Machine-learning estimates, not calculations

{"formula": "cuprite Cu2O", "case": "complex of a Fe_Cu substitution and a Ga_Cu substitution", "xc": "ML-HSE06", "fixed-charge binding energy (q = 0) [eV]": 0.12}
{"formula": "monoclinic HfO2", "sg": "P21/c", "case": "P at an O site paired with a vacant O site", "xc": "estimated HSE06", "binding energy of the complex formed via P_O(+3) + v_O(+2) → P_O–v_O(+5) [eV]": -0.19}
{"formula": "h-BN", "sg": "P63/mmc", "case": "Nb_B-V_B complex", "xc": "surrogate HSE06", "pair binding energy (Nb_B(+2) + v_B(-1) → Nb_B–v_B(+1)) [eV]": 4.21}
{"formula": "α-Al2O3", "case": "Na-on-Al substitution with the O_i defect as its nearest neighbour", "xc": "ML-estimated HSE06", "energy released by the reaction Na_Al(0) + O_i(+1) → Na_Al–O_i(+1) [eV]": 1.63}
{"formula": "bulk 2H-MoS2", "case": "Mg_Mo-Nb_Mo complex", "xc": "ML-predicted HSE06", "energy lowering upon pairing, Mg_Mo(-2) + Nb_Mo(-1) → Mg_Mo–Nb_Mo(-3) [eV]": -0.93}
{"formula": "cubic Y2O3", "case": "complex of titanium replacing an yttrium atom and a copper atom at an interstitial site", "xc": "ML-predicted HSE06", "defect-pair binding energy for Ti_Y(+1) + Cu_i(+1) → Ti_Y–Cu_i(+2) [eV]": 0.34}
{"formula": "sinoite (Si2N2O)", "case": "Se_N-Li_i pair", "xc": "estimated HSE06", "energy gain upon Se_N(-1) + Li_i(-1) → Se_N–Li_i(-2) [eV]": -0.05}
{"formula": "B4 ZnO", "case": "Si_Zn substitution beside substitutional phosphorus on the oxygen sublattice", "xc": "estimated HSE06", "binding energy (positive if they attract) (P_O(-1) + Si_Zn(+2) → P_O–Si_Zn(+1)) [eV]": 1.36}
{"formula": "alpha-Ge", "case": "nearest-neighbor pair of a F_i interstitial and a C interstitial", "xc": "surrogate HSE06", "complex binding energy for total charge 0 [eV]": 1.26}
{"formula": "4H-SiC", "case": "beryllium substituting for silicon next to an extra, interstitial sodium atom", "xc": "surrogate HSE06", "binding energy, neutral complex from neutral partners [eV]": 3.91}
{"formula": "hafnon (HfSiO4)", "case": "Y-on-Hf substitution directly beside one Sn atom in place of a host Si atom", "xc": "ML-HSE06", "binding energy (positive if they attract) (Fermi level at the conduction band's bottom) [eV]": -0.48}
{"formula": "monoclinic ZrO2", "case": "1NN complex of a single Hf atom replacing Zr with the As_Zr substitutional defect", "xc": "surrogate HSE06", "binding energy of the complex formed via As_Zr(-1) + Hf_Zr(0) → As_Zr–Hf_Zr(-1) [eV]": 0.02}
{"formula": "bixbyite In2O3", "case": "S on the O sublattice and the N interstitial side by side", "xc": "surrogate HSE06", "energy released by the reaction S_O(+2) + N_i(+1) → S_O–N_i(+3) [eV]": 0.43}
{"formula": "rutile GeO2", "sg": "P42/mnm", "case": "nearest-neighbor pair of an extra, interstitial Cu atom and Si at a Ge site", "xc": "ML-estimated HSE06", "binding energy for Si_Ge(0) + Cu_i(+3) → Si_Ge–Cu_i(+3) [eV]": 0.19}
{"formula": "hexagonal La2O3", "case": "Mn on La's site next to Na on La's site", "xc": "ML-estimated HSE06", "binding energy associated with Mn_La(+2) + Na_La(0) → Mn_La–Na_La(+2) [eV]": 0.65}
{"formula": "2H-AlN", "case": "Sn on Al's site next to interstitial H", "xc": "estimated HSE06", "fixed-charge binding energy (q = +2) [eV]": -0.52}